compound, space group, system, theory, remark, result
Zn2GaSbN4, Pmn21, S on N's site, ML-HSE06, further charges may be stable, transition level above valence band (+1/0) 1.87 eV
C₂₂H₃₂NiO₄P₂S₄, P1̄, -, ML-r2SCAN, -, static dielectric constant 4.01